Task: estimate the ML-r2SCAN with HSE06 band edges result for interstitial Li in MgZn2O3 (Imm2) (remark: further charges may be stable).
Answer: E(+1/0) - E$_{VBM}$ 3.18 eV

Task: estimate the ML-HSE result for a Mg dopant on an Al site ($\mathrm{Mg_{Al}}$) in yttrium orthoaluminate (P6$_3$/mmc, #194) (remark: further charges may be stable).
Answer: E(+1/0) - E$_{VBM}$ 0.29 eV

Q: What does ML-r2SCAN with HSE06 band edges give for a N dopant on an O site ($\mathrm{N_{O}}$) in BaSrZn$_2$O$_2$Se$_2$ (P3m1, #156) (remark: further charges may be stable)?
A: The E(+1/0) - E$_{VBM}$ is 0.53 eV.

Q: What does ML-r2SCAN with HSE06 band edges give for a Cl dopant on an O site ($\mathrm{Cl_{O}}$) in bismuth zirconate (C2/m, #12) (remark: further charges may be stable)?
A: The E(+1/0) - E$_{VBM}$ is 3.13 eV.

Q: What does ML-r2SCAN with HSE06 band edges give for Cl vacancy in SmOCl (R-3m) (remark: further charges may be stable; 4f levels left out)?
A: The E(+1/0) - E$_{VBM}$ is 4.64 eV.

Task: estimate the ML-HSE result for C on O's site in HfZr3O8 (P1) (remark: further charges may be stable).
Answer: E(+1/0) - E$_{VBM}$ 2.94 eV

Task: estimate the ML-r2SCAN with HSE06 band edges result for a Zn dopant on a Cu site ($\mathrm{Zn_{Cu}}$) in Cu$_2$ScGaS$_4$ (I$\bar{4}$, #82) (remark: further charges may be stable).
Answer: E(+1/0) - E$_{VBM}$ 2.29 eV

Q: What does ML-r2SCAN with HSE06 band edges give for antisite S on the Mg sublattice ($\mathrm{S_{Mg}}$) in Ca$_2$Mg$_5$Se$_6$S (R3, #146) (remark: further charges may be stable)?
A: The E(+1/0) - E$_{VBM}$ is 0.81 eV.

Task: estimate the ML-r2SCAN+rVV10 with HSE06 band edges result for Li on Sr's site in SrSe (Fm-3m) (remark: further charges may be stable).
Answer: E(+1/0) - E$_{VBM}$ 0.14 eV

Q: What does ML-r2SCAN with HSE06 band edges give for H at an interstitial site ($\mathrm{H_{i}}$) in CsNbB$_2$O$_6$ (Pmn2$_1$, #31) (remark: further charges may be stable)?
A: The E(+1/0) - E$_{VBM}$ is 3.82 eV.

Q: What does ML-HSE give for H at an interstitial site ($\mathrm{H_{i}}$) in antifluorite lithia (remark: further charges may be stable)?
A: The E(+1/0) - E$_{VBM}$ is 4.21 eV.

Task: estimate the ML-r2SCAN with HSE06 band edges result for a vacant O site ($\mathrm{Va_{O}}$) in sodium ditungstate (P$\bar{1}$, #2) (remark: further charges may be stable).
Answer: E(+1/0) - E$_{VBM}$ 4.04 eV

Task: estimate the ML-r2SCAN with HSE06 band edges result for a strontium atom occupying a silver lattice site in orthorhombic TmAgTe2 (P212121) (remark: further charges may be stable; 4f levels left out).
Answer: E(+1/0) - E$_{VBM}$ 1.43 eV

Q: What does ML-HSE give for interstitial H in BiVO4 (Pbcn) (remark: further charges may be stable)?
A: The E(+1/0) - E$_{VBM}$ is 2.34 eV.

Task: estimate the ML-r2SCAN with HSE06 band edges result for a Fe dopant on a Ga site ($\mathrm{Fe_{Ga}}$) in gallium(III) nitride (P6$_3$mc, #186) (remark: further charges may be stable).
Answer: E(+1/0) - E$_{VBM}$ 0.43 eV

Q: What does ML-r2SCAN with HSE06 band edges give for antisite As on the In sublattice ($\mathrm{As_{In}}$) in InGaAs$_2$ (P$\bar{4}$m2, #115) (remark: further charges may be stable)?
A: The E(+1/0) - E$_{VBM}$ is 0.58 eV.

Q: What does ML-r2SCAN+rVV10 with HSE06 band edges give for interstitial Te in CdZnTe2 (Cm) (remark: further charges may be stable)?
A: The E(+1/0) - E$_{VBM}$ is 0.27 eV.

Task: estimate the ML-HSE result for Gd on Ba's site in Ba2Sn (Pnma) (remark: further charges may be stable; 4f levels left out).
Answer: E(+1/0) - E$_{VBM}$ 0.31 eV

Q: What does ML-r2SCAN with HSE06 band edges give for H at an interstitial site ($\mathrm{H_{i}}$) in molybdic oxide (P2$_1$3, #198) (remark: further charges may be stable)?
A: The E(+1/0) - E$_{VBM}$ is 3.01 eV.

Task: estimate the ML-HSE result for O on N's site in Mg2VN3 (Cmc21) (remark: further charges may be stable).
Answer: E(+1/0) - E$_{VBM}$ 2.09 eV

Task: estimate the ML-HSE result for a Mg dopant on a Na site ($\mathrm{Mg_{Na}}$) in disodium sulfide (Fm$\bar{3}$m, #225) (remark: further charges may be stable).
Answer: E(+1/0) - E$_{VBM}$ 3.45 eV

Q: What does ML-HSE give for a Nb dopant on a Zr site ($\mathrm{Nb_{Zr}}$) in orthorhombic perovskite lead zirconium oxide (Pbam, #55) (remark: further charges may be stable)?
A: The E(+1/0) - E$_{VBM}$ is 3.11 eV.

Task: estimate the ML-r2SCAN with HSE06 band edges result for a vacant O site ($\mathrm{Va_{O}}$) in fresnoite (Ba$_2$TiSi$_2$O$_8$) (remark: further charges may be stable).
Answer: E(+1/0) - E$_{VBM}$ 4.92 eV

Task: estimate the ML-HSE result for an Er dopant on a Zn site ($\mathrm{Er_{Zn}}$) in zinc orthostannate (Imma, #74) (remark: further charges may be stable; 4f levels left out).
Answer: E(+1/0) - E$_{VBM}$ 2.79 eV